Formula & Functional & Remark & E-modulus [GPa] \\
\hline
a-B$_{2}$O$_{3}$-Al$_{2}$O$_{3}$ (molar ratio 86:14) & ML-r2SCAN+rVV10 & a learned potential made the glass & 37.7 \\
amorphous Si75Zr14B5Mg6 & ML-r2SCAN & a learned potential made the glass; the modulus is about 15% above a fully relaxed glass's & 105 \\